# Approximate values from a learned model for materials that may not exist (not first-principles results)

Calculations on the Tc(0001) (P63/mmc)/BaAgSb(11-20) (P63/mmc) contact with ML-r2SCAN+rVV10 with HSE06 band edges (remark: this method failed a lab check) yield a p-type SBH of 0.19 eV.
Calculations on Bi3ScO in Pm-3m with ML-r2SCAN yield a transverse wave speed cT of 1.41 km/s.